Estimated by a model fitted to DFT

BaNb7O9(001)/Hf5Te4(110) junction / ML-r²SCAN+rVV10 / ideal work of separation (W_sep) 0.92 J m-2
molybdenum phosphide (10-11)/TmTl(110) junction / ML-r²SCAN+rVV10 / ideal work of separation (W_sep) 2.95 J m-2
P63/mmc MoSe2(0001) on Fm-3m AgBr(110) / ML-r²SCAN+rVV10 / ideal work of separation (W_sep) 0.4 J m-2
copper dialuminide (101)/zirconium tritelluride (001) junction / ML-r²SCAN+rVV10 / ideal work of separation (W_sep) 0.86 J m-2
iridium oxide (100)/argon(111) junction / ML-r²SCAN+rVV10 (remark: this method failed a lab check: work of separation) / ideal work of separation (W_sep) 0.24 J m-2
Ru2Si(001)/tricalcium tungstate (010) junction / ML-r²SCAN+rVV10 (remark: this method failed a lab check: work of separation) / ideal work of separation (W_sep) 1.84 J m-2
palladium(001)/hafnium disilicide (101) / ML-r²SCAN+rVV10 (remark: this method has passed no lab check, and failed one on pairs that react) / separation work 4.41 J m-2
CaMg2As2(0001)/cubic carbon(111) junction / ML-r²SCAN+rVV10 / ideal work of separation (W_sep) 1.84 J m-2